Estimated by a model fitted to DFT

estimated r2SCAN+rVV10 predicts that a film of Fe (110) on TiAl-terminated Ti3AlN (001) (remark: this method has passed no lab check, and failed one on pairs that react) has a work of separation of 3.71 J/m².
estimated r2SCAN+rVV10 gives a film of Pt (001) on Ta-terminated tungsten carbide-type TaN (10−12) (remark: this method has passed no lab check, and failed one on pairs that react) a work of separation of 5.9 J/m².
estimated r2SCAN+rVV10 gives NaRhO2 (10-14) [R-3m] covered by YSi2 (001) [I41/amd] (remark: this method failed a lab check: work of separation) a work of separation of 1.92 J/m².
estimated r2SCAN+rVV10 predicts that B6P (0001) [R-3m] covered by Mg (0001) [P63/mmc] (remark: this method failed a lab check: work of separation) has a work of separation of 2.88 J/m².
estimated r2SCAN+rVV10 predicts that Mo3B2 (100) [P4/mbm] covered by Mo2GaC (0001) [P63/mmc] has a work of separation of 5.43 J/m².
estimated r2SCAN+rVV10 predicts that Fm-3m La(100) on Fd-3m C(110) (remark: this method failed a lab check: work of separation) has a work of separation of 4.03 J/m².
estimated r2SCAN+rVV10 gives CsICl2 (12-32) [R-3m] covered by ErAs (100) [Fm-3m] (remark: this method failed a lab check: work of separation) a work of separation of 0.63 J/m².
estimated r2SCAN+rVV10 predicts that a film of Sr (001) on SrF2 (110) (remark: this method failed a lab check: a work of adhesion's change between two substrates) has a work of separation of 0.5 J/m².
estimated r2SCAN+rVV10 predicts that P63/mmc Sm(0001) on Pm-3m NdZn(100) has a work of separation of 2.24 J/m².
estimated r2SCAN+rVV10 predicts that TiSi2 (010) [Cmcm] covered by Cr3Si (100) [Pm-3n] has a work of separation of 3.9 J/m².
estimated r2SCAN+rVV10 predicts that SrS (100) [Fm-3m] covered by Ta2Ni (110) [I4/mcm] (remark: this method failed a lab check: work of separation) has a work of separation of 1.83 J/m².
estimated r2SCAN+rVV10 gives Ni2Si (101) [Pnma] covered by Pt2Ge3 (100) [Pnma] a work of separation of 2.85 J/m².
estimated r2SCAN+rVV10 predicts that Pm-3m MgPd(111) on Pm-3m HfRu(110) has a work of separation of 3.26 J/m².
estimated r2SCAN+rVV10 predicts that Im-3m Mo(110) on Pnma CaSnO3(010) (remark: this method failed a lab check: work of separation) has a work of separation of 3.21 J/m².
estimated r2SCAN+rVV10 predicts that a film of Cr (110) on InTaO4 (010) (remark: this method failed a lab check: a work of adhesion's change between two substrates) has a work of separation of 2.36 J/m².
estimated r2SCAN+rVV10 gives RbCl (100) [Fm-3m] covered by PaIr3 (100) [Pm-3m] (remark: this method failed a lab check: work of separation) a work of separation of 0.48 J/m².
estimated r2SCAN+rVV10 gives Nb3Al2C (110) [P4132] covered by FeCo (110) [Pm-3m] a work of separation of 3.79 J/m².
estimated r2SCAN+rVV10 predicts that CuI (10-10) [P63mc] covered by TaB2 (10-12) [P6/mmm] (remark: this method failed a lab check: work of separation) has a work of separation of 1.52 J/m².
estimated r2SCAN+rVV10 predicts that RbErS2 (10-14) [R-3m] covered by Au (100) [Fm-3m] (remark: this method failed a lab check: work of separation) has a work of separation of 0.95 J/m².
estimated r2SCAN+rVV10 predicts that NbP (001) [I41md] covered by Co2Si (001) [Pnma] has a work of separation of 4.14 J/m².
estimated r2SCAN+rVV10 predicts that P4/mmm NbRu(101) on C2/c ZnSiO3(110) (remark: this method failed a lab check: work of separation) has a work of separation of 2.25 J/m².
estimated r2SCAN+rVV10 predicts that Sr3Sn2O7 (100) [Cmcm] covered by NiS (02-21) [R3m] (remark: this method failed a lab check: work of separation) has a work of separation of 0.65 J/m².
estimated r2SCAN+rVV10 predicts that P6/mmm YGa2(0001) on F-43m GaSb(111)B (remark: this method failed a lab check: work of separation) has a work of separation of 2.54 J/m².
estimated r2SCAN+rVV10 gives a film of Ni (111) on LaAlO3 (10−10) (remark: this method failed a lab check: a work of adhesion's change between two substrates) a work of separation of 1.34 J/m².
estimated r2SCAN+rVV10 gives Pnnm NiSb2(010) on P-3m1 Ba5Ta4O15(0001) (remark: this method failed a lab check: work of separation) a work of separation of 0.4 J/m².
estimated r2SCAN+rVV10 predicts that Cmcm VB(010) on I4/mmm SrGa4(112) has a work of separation of 3.25 J/m².
estimated r2SCAN+rVV10 gives Pt2Ge (10-10) [P-62m] covered by Zr (10-10) [P63/mmc] a work of separation of 4.86 J/m².
estimated r2SCAN+rVV10 predicts that CuGaSe2 (101) [I-42d] covered by TiSe (10-10) [P63/mmc] (remark: this method failed a lab check: work of separation) has a work of separation of 0.62 J/m².
estimated r2SCAN+rVV10 gives a film of La (001) on corundum-type In2O3 (0001) (remark: this method failed a lab check: a work of adhesion's change between two substrates) a work of separation of 3.23 J/m².
estimated r2SCAN+rVV10 gives W (111) [Pm-3n] covered by SrSn2As2 (0001) [R-3m] a work of separation of 2.65 J/m².
estimated r2SCAN+rVV10 predicts that WC (10-10) [P-6m2] covered by NbAs2 (001) [C2/m] has a work of separation of 3.48 J/m².
estimated r2SCAN+rVV10 gives Ti3Ge (110) [I-4] covered by NbGa3 (101) [I4/mmm] a work of separation of 3.54 J/m².